Machine-learning estimates, not calculations

With surrogate HSE06, we obtain for As on Al's site next to interstitial Cl in wurtzite AlN (P63mc) an Eb (positive = bound) for Fermi energy at the valence band edge of -1.13 eV.
With surrogate HSE06, we obtain for a Cr–S defect pair (Cr(i)–S(Si)) in diamond cubic elemental silicon (Fd-3m) an Eb (positive = bound) for S(Si)^{+} + Cr(i)^{+} → (S(Si)–Cr(i))^{2+} of 0.43 eV.
With estimated r²SCAN, we obtain for interstitial Pd diffusion in HfO2 (hafnium(IV) oxide) (Pca21) (polar orthorhombic, neutral) a migration barrier of 1.21 eV.
Calculations on an O–Ca defect pair (O(i)–Ca(Zr)) in monoclinic zirconium(IV) oxide (P21/c) with ML-predicted HSE06 (remark: shallow levels aren't counted) yield a (2-/0) transition level below the conduction band of 3.51 eV.
With ML-estimated HSE06, we obtain for a Si–Na defect pair (SiB–NaB) in h-boron nitride an Eb (positive = bound) for Na(B)^{2-} + Si(B)^{0} → (Na(B)–Si(B))^{2-} of 0.85 eV.
With ML-HSE06, we obtain for a Li–Sn defect pair (Li(i)–Sn(Si)) in beta-trisilicon tetranitride an Eb (positive = bound) for Sn(Si)^{0} + Li(i)^{+} → (Sn(Si)–Li(i))^{+} of 0.13 eV.
Calculations on Bi migration by the vacancy mechanism in SiC (P63mc) (4H, on C's site, paired with a vacancy of C, charge +2) with estimated r²SCAN yield a migration barrier of 6.39 eV.
Calculations on interstitial B diffusion in WSe2 (tungsten(IV) selenide) (P63/mmc) (bulk 2H, -1 charge state) with ML-estimated r²SCAN yield a migration barrier of 1.19 eV.
Calculations on interstitial Br diffusion in CdTe (cadmium(II) telluride) (F-43m) (zinc-blende, +1 charge state) with ML-predicted r²SCAN yield a migration barrier of 0.59 eV.
With ML-predicted HSE06, we obtain for a Zn–Al defect pair (ZnGe–AlGe) in diamond-cubic germanium an Eb (positive = bound) for Fermi energy at mid-gap of -0.78 eV.
With ML-HSE06, we obtain for a W–Li defect pair (WMo–LiMo) in 2H-moly disulfide (remark: shallow levels aren't counted) a (3-/2-) triple acceptor level below the conduction band of 0.39 eV.
Calculations on a Si–As defect pair (SiHf–AsZr) in HfZrO4 (hafnium zirconate) (Pc) (an ordered alloy) with ML-estimated HSE06 (remark: shallow levels aren't counted) yield a (-/+) transition level above the valence band of 3.47 eV.